Machine-learned estimates follow: all values approximate what the named method would give, and none is a calculation or measurement. Some random noise has been added.

The value we adopt for the ML-HSE06 interstitial trapping energy (energy before capture minus energy after, neutral charge states throughout) of one Co atom in an interstitial position held at a vacant site bordered by three C in substitutional positions in Ge is 2.8 eV.
Note that the ML-HSE06 incremental binding energy (separate cluster and interstitial minus the combined complex, all neutral) for an extra Ag atom between lattice sites added to a dopant-vacancy complex of composition Bi4V in silicon is 0.60 eV.
We report the ML-HSE06 pairing energy (isolated neutral defects minus neutral pair, positive if bound) for the vanadium interstitial adjacent to a single Zr atom replacing Si in Si (Fd-3m) as about 1.5 eV.
[ML-HSE06] The pair binding energy for silicon containing interstitial Pt and substitutional Ba as nearest neighbours (remark: all defects neutral) is 2.8 eV.
System: SiGe with a single Mn atom replacing Si sitting right next to one Na atom in an interstitial position; functional: ML-HSE06; binding energy (neutral pair relative to its separate neutral parts, positive if bound): 1.73 eV.
In the case of the first-neighbour pair formed by Zr occupying one Si site and C at a site normally held by Si in SiGe, ordered as zinc blende (the real alloy is random), the binding energy (neutral pair relative to its separate neutral parts, positive if bound) from ML-HSE06 is about 0.4 eV.
At the ML-HSE06 level, the binding energy (neutral pair relative to its separate neutral parts, positive if bound) for the vanadium interstitial directly beside the Co_Ge substitutional defect in SiGe is 1.9 eV.
What does ML-HSE06 give for the attachment energy (one extra neutral interstitial joining a neutral cluster, positive if bound) of the Pt_i defect bound to a single CV defect in germanium? 4.29 eV.
